At the ML-r2SCAN+U+rVV10 shifted to the HSE06 gap level, monoclinic CaMnF$_6$ (C2/m) shows a n(589 nm) of 1.57.
According to ML-r2SCAN+U shifted to the HSE06 gap, tetragonal TiVO$_4$ (I4$_1$md) has a n(589 nm) of 2.81.
At the ML-r2SCAN shifted to the HSE06 gap level, monoclinic Li$_{15}$La$_{10}$In$_2$Fe$_3$O$_{30}$ (P2$_1$/c) shows a n(589 nm) of 1.96.
According to ML-r2SCAN shifted to the HSE06 gap + SOC, rhombohedral Na$_{21}$Gd$_7$ZrI$_{25}$Br$_{21}$ (R3) has a n(589 nm) of 1.88.
At the ML-r2SCAN shifted to the HSE06 gap level, tetragonal Rb$_3$AgF$_6$ (I4/mmm) shows a n(589 nm) of 1.64.
At the ML-r2SCAN+U shifted to the HSE06 gap level, Ba2SrBi2O6 (I4/mmm) shows a n(589 nm) of 2.48.
At the ML-r2SCAN shifted to the HSE06 gap level, monoclinic Mg$_2$SnB$_2$O$_3$F$_6$ (P2$_1$) shows a n(589 nm) of 1.64.
At the ML-r2SCAN shifted to the HSE06 gap level, orthorhombic GaHF$_4$ (Amm2) shows a n(589 nm) of 1.41.
According to ML-r2SCAN+rVV10 shifted to the HSE06 gap, monoclinic SbTaCl$_8$ (P2$_1$/m) has a n(589 nm) of 2.14.
At the ML-r2SCAN+U shifted to the HSE06 gap level, rhombohedral SrFe$_2$Ta$_2$(PO$_4$)$_6$ (R3) shows a n(589 nm) of 1.78.
According to ML-r2SCAN+rVV10 shifted to the HSE06 gap, monoclinic ScSeF (P2$_1$/m) has a n(589 nm) of 2.58.
At the ML-r2SCAN shifted to the HSE06 gap level, monoclinic HgB$_{12}$H$_{12}$ (C2/c) shows a n(589 nm) of 1.98.
At the ML-r2SCAN shifted to the HSE06 gap level, triclinic NpSc$_2$UTl$_2$F$_{16}$ (P1) shows a n(589 nm) of 1.62.
According to ML-r2SCAN shifted to the HSE06 gap, cubic NaF (Fm$\bar{3}$m) has a n(589 nm) of 1.37.
According to ML-r2SCAN+rVV10 shifted to the HSE06 gap, monoclinic NaLiCaTe$_2$ (Pm) has a n(589 nm) of 2.49.
According to ML-r2SCAN+rVV10 shifted to the HSE06 gap, trigonal TlYSnBr$_6$ (P$\bar{3}$1c) has a n(589 nm) of 2.11.
At the ML-r2SCAN shifted to the HSE06 gap level, orthorhombic Ba$_2$Ga$_2$Si$_3$O$_{10}$S (Pca2$_1$) shows a n(589 nm) of 1.73.
At the ML-r2SCAN+rVV10 shifted to the HSE06 gap level, rhombohedral C$_9$H$_{24}$Ga$_2$N$_2$ (R$\bar{3}$) shows a n(589 nm) of 1.63.
According to ML-r2SCAN shifted to the HSE06 gap, triclinic Ca$_3$GeTe$_4$ (P$\bar{1}$) has a n(589 nm) of 3.51.
At the ML-r2SCAN shifted to the HSE06 gap level, orthorhombic Hg$_2$ZnF$_6$ (Cmce) shows a n(589 nm) of 1.72.
According to ML-r2SCAN+rVV10 shifted to the HSE06 gap, monoclinic Rb$_2$CaSn$_2$S$_4$ (C2/m) has a n(589 nm) of 2.83.
According to ML-r2SCAN+rVV10 shifted to the HSE06 gap, monoclinic C$_{10}$H$_7$FN$_2$O$_2$ (P2$_1$) has a n(589 nm) of 1.87.
At the ML-r2SCAN+rVV10 shifted to the HSE06 gap level, rhombohedral Bi$_2$Se$_2$O (R3m) shows a n(589 nm) of 4.56.
According to ML-r2SCAN+rVV10 shifted to the HSE06 gap, C8H10N6O5 (P21) has a n(589 nm) of 1.90.